According to an ML model of a dielectric-dependent hybrid with spin–orbit coupling, β-Al0.75Ga1.25O3/β-Al0.5In0.25Ga1.25O3 on β-In0.25Ga1.75O3(010) (remark: this method failed a lab check) has a VBO (first layer relative to the second layer) of -0.05 eV.
According to an ML model of a dielectric-dependent hybrid with spin–orbit coupling, the interface of β-Al$_{0.75}$Ga$_{1.25}$O$_{3}$ with β-Al$_{0.75}$In$_{0.25}$GaO$_{3}$, coherently strained to ($\bar{2}$01)-oriented β-In$_{0.25}$Ga$_{1.75}$O$_{3}$ (remark: this method failed a lab check) has a VBO (first layer relative to the second layer) of -0.09 eV.
According to an ML model of a dielectric-dependent hybrid with spin–orbit coupling, Ba0.5Sr0.5Zr0.25Hf0.75O3/LaAl0.5Sc0.5O3 on BiScO3(001) (remark: this method failed a lab check) has a VBO (first layer relative to the second layer) of -0.48 eV.
According to an ML model of a dielectric-dependent hybrid with spin–orbit coupling, the interface of β-Al$_{0.25}$Ga$_{1.75}$O$_{3}$ with β-Al$_{0.5}$In$_{0.5}$GaO$_{3}$, coherently strained to (010)-oriented β-AlGaO$_{3}$ (remark: this method failed a lab check) has a VBO (first layer relative to the second layer) of -0.25 eV.
According to an ML model of a dielectric-dependent hybrid with spin–orbit coupling, the interface of AgTaO$_{3}$ with LaAl$_{0.25}$Sc$_{0.75}$O$_{3}$, coherently strained to (001)-oriented KTaO$_{3}$ (remark: this method failed a lab check) has a VBO (first layer relative to the second layer) of 0.60 eV.
At the ML model of a dielectric-dependent hybrid with spin–orbit coupling level, the interface of PbZrO$_{3}$ with PbHfO$_{3}$, coherently strained to (001)-oriented BaSnO$_{3}$ (remark: this method failed a lab check) shows a VBO (first layer relative to the second layer) of 0.05 eV.
At the ML model of a dielectric-dependent hybrid with spin–orbit coupling level, Ba0.5Pb0.5Hf0.5Ti0.5O3/LaIn0.25Lu0.75O3 on Ba0.5Pb0.5Hf0.5Ti0.5O3(001) (remark: this method failed a lab check) shows a VBO (first layer relative to the second layer) of 0.09 eV.
According to an ML model of a dielectric-dependent hybrid with spin–orbit coupling, β-Al0.75Ga1.25O3/β-AlGaO3 on β-In2Se3(001) (remark: this method failed a lab check) has a VBO (first layer relative to the second layer) of 0.07 eV.